# Neural-network predictions for materials that may not exist

an ML model of the study of adsorption in HSE06 (starting from r2SCAN's structures) run on TaRh2B2 (112) [I4/mmm] finished: H adsorption energy (HSE06) = -0.72 eV
ML-r²SCAN run on NaCa4SiS4 [P21] (remark: without LO-TO splitting) finished: highest Γ-point phonon frequency = 413 cm-1
ML-r²SCAN run on amorphous Ga2O3-doped GeO2 (3.6 mol% Ga2O3) (remark: a learned potential made the glass) finished: static dielectric constant = 5.85
ML-r²SCAN run on AgAsSe (101) [Pnma] finished: E_ad of H using r²SCAN = -0.02 eV